- AgInSe2 [P3m1]: ML-r²SCAN+rVV10 (remark: without LO-TO splitting) highest phonon wavenumber at q = 0 (without LO–TO splitting) 214 cm^-1
- yttrium barium telluride Y2Ba3Te6 [Cc, monoclinic]: ML-r²SCAN+rVV10 (remark: without LO-TO splitting) highest phonon wavenumber at q = 0 (without LO–TO splitting) 163 cm^-1
- Nd3YTm2Te3O6 [Pm, monoclinic]: ML-DFT-r2SCAN (remark: without LO-TO splitting) highest phonon wavenumber at q = 0 (without LO–TO splitting) 573 cm^-1
- thallium vanadium fluoride TlVF3 [P63/mmc, hexagonal]: ML-DFT-r2SCAN (remark: without LO-TO splitting) highest phonon wavenumber at q = 0 (without LO–TO splitting) 480 cm^-1
- Sr2CrNbS6 [I4/m]: ML-r²SCAN+U (remark: without LO-TO splitting) highest phonon wavenumber at q = 0 (without LO–TO splitting) 419 cm^-1
- La3Si6N11 [P4bm, tetragonal]: ML-DFT-r2SCAN (remark: without LO-TO splitting) highest phonon wavenumber at q = 0 (without LO–TO splitting) 1134 cm^-1
- FrCsTaPN4 [Cc, monoclinic]: ML-DFT-r2SCAN (remark: without LO-TO splitting) highest phonon wavenumber at q = 0 (without LO–TO splitting) 1149 cm^-1
- mercury zinc manganese fluoride HgZnMn2F8 [Cmmm, orthorhombic]: ML-r²SCAN+U (remark: without LO-TO splitting) highest phonon wavenumber at q = 0 (without LO–TO splitting) 462 cm^-1
- zinc silicide ZnSi64 [I41/a, tetragonal]: ML-DFT-r2SCAN (remark: without LO-TO splitting) highest phonon wavenumber at q = 0 (without LO–TO splitting) 521 cm^-1
- yttrium rhodium oxide Y6RhO12 [R-3, rhombohedral]: ML-DFT-r2SCAN (remark: without LO-TO splitting) highest phonon wavenumber at q = 0 (without LO–TO splitting) 668 cm^-1
- Li2ScO2F [Pmmn, orthorhombic]: ML-DFT-r2SCAN (remark: without LO-TO splitting) highest phonon wavenumber at q = 0 (without LO–TO splitting) 646 cm^-1
- barium strontium tungsten oxide Ba2SrWO6 [R-3, rhombohedral]: ML-DFT-r2SCAN (remark: without LO-TO splitting) highest phonon wavenumber at q = 0 (without LO–TO splitting) 812 cm^-1
- scheelite-type dysprosium niobate: ML-r²SCAN+U (remark: without LO-TO splitting) highest phonon wavenumber at q = 0 (without LO–TO splitting) 810 cm^-1
- neodymium nickel silicide NdNiSi3 [I4mm, tetragonal]: ML-DFT-r2SCAN (remark: without LO-TO splitting) highest phonon wavenumber at q = 0 (without LO–TO splitting) 382 cm^-1
- NaY2Al3Hf2O12 [P4/mmm, tetragonal]: ML-DFT-r2SCAN (remark: without LO-TO splitting) highest phonon wavenumber at q = 0 (without LO–TO splitting) 871 cm^-1
- Rb2ZnTcBr7Cl [Cm, monoclinic]: ML-r²SCAN+rVV10 (remark: without LO-TO splitting) highest phonon wavenumber at q = 0 (without LO–TO splitting) 310 cm^-1